Surrogate-model predictions

| compound | method | remark | work of separation [J/m²] |
|---|---|---|---|
| orthorhombic perovskite NaMgF3(001) on a cubic Cu3VS4(110) substrate | estimated r²SCAN+rVV10 | - | 0.66 |
| Pm-3m MgAu(100) on P21/c TaON(11-1) | estimated r²SCAN+rVV10 | this method failed a lab check: work of separation | 1.85 |
| Pnma Nb2C(100) on P63/mcm Sc5Ge3(0001) | estimated r²SCAN+rVV10 | - | 3.22 |
| P-6m2 TaN(10-10) on I4/m Ba2CaWO6(112) | estimated r²SCAN+rVV10 | this method failed a lab check: work of separation | 1.47 |
| rock-salt InTe(110) on a cubic ScAuSn(110) substrate | estimated r²SCAN+rVV10 | this method failed a lab check: work of separation | 1.75 |
| Pnma NiSi(001) on R3m InSe(0001) | estimated r²SCAN+rVV10 | this method failed a lab check: work of separation | 0.46 |
| Pm-3m ScPd3(111) on Pm-3m TiRe(111) | estimated r²SCAN+rVV10 | - | 3.77 |
| α-Ga(100) on a MAX-phase Zr2InN(0001) substrate | estimated r²SCAN+rVV10 | - | 3.55 |
| I4/mcm TiSb2(101) on Pm-3m MgAg(110) | estimated r²SCAN+rVV10 | - | 1.63 |
| trigonal Ti2O(0001) on a hexagonal Zr(0001) substrate | estimated r²SCAN+rVV10 | - | 4.05 |
| hexagonal MnAs(10-10) on a cubic LaS(100) substrate | estimated r²SCAN+rVV10 | - | 1.18 |
| C2/m Pt3Si(110) on P4mm BaTiO3(100) | estimated r²SCAN+rVV10 | this method failed a lab check: work of separation | 1.59 |
| cubic TaIr3(110) on a cubic Fe4N(110) substrate | estimated r²SCAN+rVV10 | - | 6.32 |
| monoclinic Ba2ZnO3(001) on a cubic GaP(110) substrate | estimated r²SCAN+rVV10 | - | 1.36 |
| hexagonal Tm(0001) on a hexagonal Mo2GaC(10-12) substrate | estimated r²SCAN+rVV10 | - | 3.79 |
| Ti-terminated Ti2SC(0001) covered by Sc(0001) | estimated r²SCAN+rVV10 | this method has passed no lab check, and failed one on pairs that react | 3.37 |